amorphous Sn36Ga26Se38; ML-r2SCAN+rVV10 (remark: a learned potential made the glass); density: 5.40 g/cm³
Al3Sb on amorphous HfO2; ML-r²SCAN (remark: a learned potential made the glass); unrelaxed work of separation: 1.81 J/m²
CaScSi2 (Amm2), (131) surface; ML-BEEF-vdW, on RPBE's structures; adsorption energy of CO by BEEF-vdW: -1.09 eV
Tl2CuFeO6 (P21/c), (010) surface, from the bulk band edges; ML-r2SCAN+U; ionization energy: 6.41 eV
Ba2F10Mg3 (C2/m, monoclinic), barium-site lanthanum, in the growth environment that most promotes this defect; ML-r2SCAN with HSE06 band edges (remark: further charges may be stable); formation energy with Fermi level in mid gap: -2.09 eV
In0.6875Ga0.3125As0.5625P0.4375/GaSb0.4375As0.5625 on a (001) ZnTe substrate; ML-HSE06+SOC (remark: this method failed a lab check); hole barrier from the first layer into the second: -0.43 eV
cubic La2Zr2O7(110)/cubic GaP(100) heterostructure; ML-r2SCAN+rVV10 with HSE06 band edges; valence offset (film less substrate): -3.08 eV
amorphous B43H31Zr14Ge12 at 2.345 g/cm³; ML-r2SCAN+rVV10 (remark: a learned potential made the glass); formation energy: -0.04 eV/atom
film of CaPt on a-ZrO2, with 2 O/nm² at the interface; ML-r²SCAN (remark: a learned potential made the glass); unrelaxed work of separation: 3.03 J/m²
Li2VSiO5 (lithium vanadyl silicate) (P4/nmm, tetragonal); ML-HSE06, on the structure from r2SCAN+U; electronic permittivity: 3.18
In3MnSSb3 (R3m, rhombohedral); ML-HSE; estimated band gap: 0.43 eV
Ba3Te4 (I-43d); ML-r2SCAN+rVV10; mean linear thermal expansion at 300 K: 19.1 ppm/K
Cd(0001) on Ta-terminated CuAl2-structured Ta2B(001); ML-r2SCAN+rVV10 (remark: this method failed a lab check); work of separation: 2.74 J/m²
cobalt containing dissolved phosphorus at 550 kelvin; ML-r²SCAN; free energy of segregation to grain boundaries: -0.88 eV
CaSi3 (Cmcm, orthorhombic); ML-r²SCAN; estimated band gap: 0.00 eV
Ga0.5Al0.5N/Zn0.8125Cd0.1875O on a (0001) GaN substrate; ML-HSE06+SOC (remark: this method failed a lab check); hole barrier from the first layer into the second: -0.50 eV
CuAu(101) on rock salt-structured CaO(110); ML-r2SCAN+rVV10 (remark: this method failed a lab check); work of separation: 1.38 J/m²
orthorhombic BaAu2P4(001)/monoclinic Ta2O5(100) interface; ML-r2SCAN+rVV10 (remark: this method failed a lab check); work of separation: 0.66 J/m²
W(110) on rock salt-structured HfN(001); ML-r2SCAN+rVV10 (remark: this method failed a lab check); work of separation: 3.76 J/m²
BaO3Sr2 (310) (Cmc21, orthorhombic); ML-r²SCAN; surface energy: 0.60 J/m²
film of a-Ge0.6Zr0.4O2 on InGaP2; ML-r2SCAN with hybrid band edges (remark: a learned potential made the glass; this method failed a lab check); electron barrier: 1.45 eV
film of AuHf on a-ZrO2; ML-r²SCAN (remark: a learned potential made the glass); unrelaxed work of separation: 3.51 J/m²
amorphous Se0.53Sb0.25Si0.14Ge0.08; ML-r2SCAN with HSE06's shift (remark: a learned potential made the glass; this method failed a lab check); estimated Tauc gap: 1.19 eV
GePt8RuSnTi (P-3m1, trigonal); ML-r²SCAN (remark: without LO-TO splitting); highest zone-center phonon: 240 cm⁻¹
TlPTeO5 (P-1), Cl on O's site; ML-HSE (remark: further charges may be stable); transition level above valence band (0/-1): 3.26 eV
rhombohedral RbNdO2(0001)/cubic Be2C(111) interface; ML-r2SCAN+rVV10 (remark: this method failed a lab check); work of separation: 0.19 J/m²
amorphous Te0.47S0.28Si0.25; ML-r2SCAN+D3 (remark: a learned potential made the glass); formation energy: -0.20 eV/atom
amorphous Ti53Al40Pd7 oxide; ML-r2SCAN with HSE06's shift (remark: a learned potential made the glass; this method failed a lab check); estimated Tauc gap: 4.00 eV
C4H10TeS2F4 (P1, triclinic); ML-r2SCAN+rVV10; electron effective mass: 3.1 electron masses
In0.125Ga0.875As0.8125P0.1875/InAs0.8125P0.1875 on InP(001); ML-HSE06+SOC (remark: this method failed a lab check); electron barrier from the first layer into the second: -0.29 eV
NbGe2 on CdS(000-1); ML-r2SCAN with HSE06 band edges (remark: this method failed a lab check); electron barrier: 0.39 eV
Ag2Sc3Se6Te (C2/c, monoclinic); ML-r2SCAN+rVV10; mean linear thermal expansion at 300 K: 14.5 ppm/K